Estimated by a model fitted to DFT

Calculations on a film of Pm$\bar{3}$m VTc(110) on Pm$\bar{3}$m Ba$_3$SnO(100) with estimated r2SCAN+rVV10 yield a work of separation per unit area of 2.21 J m⁻².

Calculations on a film of P$\bar{3}$m1 CaCd$_2$Sb$_2$(01$\bar{1}$1) on Fdd2 Sr$_3$P$_4$(010) with estimated r2SCAN+rVV10 yield a work of separation per unit area of 0.51 J m⁻².

Calculations on P4mm PbTiO3(100) on C2/m SrBi2O4(100) with estimated r2SCAN+rVV10 yield a work of separation per unit area of 0.65 J m⁻².

Calculations on Fm-3m Ir(100) on P63/mmc Ho(0001) with estimated r2SCAN+rVV10 yield a work of separation per unit area of 5.36 J m⁻².

Calculations on a film of P6/mmm MgB$_2$(0001) on P4/mbm Hf$_3$Ge$_2$(111) with estimated r2SCAN+rVV10 yield a work of separation per unit area of 4.72 J m⁻².

With estimated r2SCAN+rVV10, we obtain for R-3m BaTiF6(11-20) on Pmn21 Cu2ZnSiS4(010) a work of separation per unit area of 0.28 J m⁻².

With estimated r2SCAN+rVV10, we obtain for a film of P2$_1$/m Ir$_4$Si$_5$(001) on P$\bar{6}$m2 WN(10$\bar{1}$2) a work of separation per unit area of 4.59 J m⁻².

Calculations on a film of P$\bar{3}$m1 SrMg$_2$As$_2$(10$\bar{1}$1) on I$\bar{4}$m2 KGa$_3$(112) with estimated r2SCAN+rVV10 yield a work of separation per unit area of 0.77 J m⁻².

With estimated r2SCAN+rVV10, we obtain for a film of Cmcm CaSO$_4$(010) on R$\bar{3}$m B(01$\bar{1}$2) a work of separation per unit area of 0.94 J m⁻².

Calculations on a film of P4$_2$/mnm TiO$_2$(100) on P$\bar{1}$ HfZrO$_4$(110) [baddeleyite (110)] with estimated r2SCAN+rVV10 yield a work of separation per unit area of 1.29 J m⁻².

Calculations on Fd-3m ZrMo2(100) on Pnma Sb2S3(100) with estimated r2SCAN+rVV10 (remark: this method failed a lab check: work of separation) yield a work of separation per unit area of 3.49 J m⁻².

With estimated r2SCAN+rVV10, we obtain for a film of P$\bar{3}$m1 SiTe$_2$(0001) on F$\bar{4}$3m BN(110) (remark: this method failed a lab check: work of separation) a work of separation per unit area of 0.28 J m⁻².

Calculations on a film of P4$_2$/mnm RuO$_2$(110) on P$\bar{3}$m1 Ni$_2$In$_3$(01$\bar{1}$1) with estimated r2SCAN+rVV10 yield a work of separation per unit area of 1.88 J m⁻².

With estimated r2SCAN+rVV10, we obtain for Ce(001) on Ti-ended Ti3SiC2(0001) (312 MAX structure) (remark: this method has passed no lab check, and failed one on pairs that react) an interface separation energy of 2.81 J m⁻².

Calculations on a film of P6/mmm HfB$_2$(10$\bar{1}$1) on Fm$\bar{3}$m K$_2$Pt(110) with estimated r2SCAN+rVV10 (remark: this method failed a lab check: work of separation) yield a work of separation per unit area of 1.57 J m⁻².

Calculations on a film of Pnnm NiSb$_2$(010) on R$\bar{3}$m TlSbTe$_2$(11$\bar{2}$0) with estimated r2SCAN+rVV10 (remark: this method failed a lab check: work of separation) yield a work of separation per unit area of 0.52 J m⁻².

With estimated r2SCAN+rVV10, we obtain for a film of I$\bar{4}$ ZnAl$_2$Te$_4$(100) on Pm$\bar{3}$m UO$_3$(110) a work of separation per unit area of 0.76 J m⁻².

Calculations on a film of Fd$\bar{3}$m LaMg$_2$(110) on F$\bar{4}$3m YNiBi(110) with estimated r2SCAN+rVV10 (remark: this method failed a lab check: work of separation) yield a work of separation per unit area of 1.84 J m⁻².

Calculations on a film of Fd$\bar{3}$m La$_2$Hf$_2$O$_7$(110) on Fm$\bar{3}$m NaCl(110) with estimated r2SCAN+rVV10 yield a work of separation per unit area of 0.57 J m⁻².

Calculations on a film of Fd$\bar{3}$m Bi$_2$Ru$_2$O$_7$(111) on F$\bar{4}$3m ZnS(111)A with estimated r2SCAN+rVV10 (remark: this method failed a lab check: work of separation) yield a work of separation per unit area of 1.3 J m⁻².

With estimated r2SCAN+rVV10, we obtain for a film of I4$_1$/amd MoB(001) on P4$_2$/mnm RuO$_2$(110) a work of separation per unit area of 3.06 J m⁻².

With estimated r2SCAN+rVV10, we obtain for a film of Pm$\bar{3}$n V$_3$Ge(110) on Pm$\bar{3}$m BaSnO$_3$(110) (remark: this method failed a lab check: work of separation) a work of separation per unit area of 3.84 J m⁻².

Calculations on a film of P6$_3$/mmc BaAgSb(10$\bar{1}$0) on Fm$\bar{3}$m Na$_2$Te(110) with estimated r2SCAN+rVV10 yield a work of separation per unit area of 0.46 J m⁻².

Calculations on Fm-3m Pt(111) on Pnma SrV2O6(100) with estimated r2SCAN+rVV10 (remark: this method failed a lab check: work of separation) yield a work of separation per unit area of 0.57 J m⁻².

With estimated r2SCAN+rVV10, we obtain for a film of Im$\bar{3}$m Ta(110) on P6$_2$22 NbGe$_2$(10$\bar{1}$0) a work of separation per unit area of 3.72 J m⁻².

Calculations on a film of Cmcm ZrGe$_2$(021) on Pnma Pd$_3$B(001) with estimated r2SCAN+rVV10 yield a work of separation per unit area of 2.47 J m⁻².

With estimated r2SCAN+rVV10, we obtain for a film of Fm$\bar{3}$m Cu(110) on I23 Bi$_{12}$GeO$_{20}$(110) (remark: this method failed a lab check: work of separation) a work of separation per unit area of 1.04 J m⁻².

With estimated r2SCAN+rVV10, we obtain for a film of I4/mmm K$_2$HgO$_2$(110) on Pbca ZnAs(001) a work of separation per unit area of 0.66 J m⁻².

With estimated r2SCAN+rVV10, we obtain for a film of Pm$\bar{3}$m HfRu(111) on P4$_2$/mnm IrO$_2$(100) a work of separation per unit area of 4.33 J m⁻².

With estimated r2SCAN+rVV10, we obtain for a film of I4/mmm NbPd$_3$(101) on F$\bar{4}$3m ZnSe(110) (remark: this method failed a lab check: work of separation) a work of separation per unit area of 1.88 J m⁻².

With estimated r2SCAN+rVV10, we obtain for a film of Pm$\bar{3}$m TiIr$_3$(111) on P3$_2$21 SiO$_2$(10$\bar{1}$0) (remark: this method failed a lab check: work of separation) a work of separation per unit area of 3.07 J m⁻².

Calculations on a film of Fd$\bar{3}$m LaPt$_2$(111) on R$\bar{3}$m Ba$_2$PCl(0001) with estimated r2SCAN+rVV10 (remark: this method failed a lab check: work of separation) yield a work of separation per unit area of 0.68 J m⁻².